According to ML-r2SCAN+U, ZnMnTeO6 [P42nm] has a shear modulus of 94 GPa.
According to ML-DFT (r2SCAN), Ta6V9Si2Pt2C6 [R-3m] has a shear modulus of 137 GPa.
At the ML-DFT (r2SCAN) level, HfCu2 [I4/mmm] shows a shear modulus of 46 GPa.
According to ML-DFT (r2SCAN), ScZrSn2 [P2/c] has a shear modulus of 41 GPa.